| Formula | Symmetry | Method | Efficiency of an ideal solar cell 0.5 μm thick by direct absorption [%] |
|---|---|---|---|
| monoclinic Ba2Mg3Te4O15 | C2 | ML-r²SCAN shifted to the HSE06 gap | 0.2 |
| orthorhombic NaMnPO4 | Pnma | ML-r²SCAN+U shifted to the HSE06 gap | 0.0 |
| Li4Nb2O7 | C2/c | ML-r²SCAN shifted to the HSE06 gap | 0.0 |
| triclinic Cs6La3YAs6O24 | P1 | ML-r²SCAN shifted to the HSE06 gap | 0.1 |
| cubic Cs3ScF6 | Fm-3m | ML-r²SCAN shifted to the HSE06 gap | 0.0 |
| monoclinic K2HfSe3 | C2/m | ML-r²SCAN+rVV10 shifted to the HSE06 gap | 4.7 |
| orthorhombic SrCo2PbF8 | Pnma | ML-r²SCAN+U shifted to the HSE06 gap | 0.0 |
| TlRhAs2S6 | P21 | ML-r²SCAN shifted to the HSE06 gap | 18.4 |
| monoclinic Dy(OH)2Br | P21/m | ML-r²SCAN+rVV10 shifted to the HSE06 gap | 0.0 |
| monoclinic AgPr2(CN2)2F3 | C2/c | ML-r²SCAN shifted to the HSE06 gap | 0.0 |
| SnThF6 | P2/c | ML-r²SCAN shifted to the HSE06 gap+SOC | 0.0 |
| triclinic C3H7ClN8 | P-1 | ML-r²SCAN+rVV10 shifted to the HSE06 gap | 0.0 |
| Cu2CaPuO6 | Fm-3m | ML-r²SCAN shifted to the HSE06 gap | 18.4 |
| TlSc4VS8 | Cm | ML-r²SCAN shifted to the HSE06 gap | 24.0 |
| monoclinic K3RuO3 | P21/c | ML-r²SCAN+U shifted to the HSE06 gap | 5.7 |
| orthorhombic In2TeO6 | Pnnm | ML-r²SCAN shifted to the HSE06 gap | 0.3 |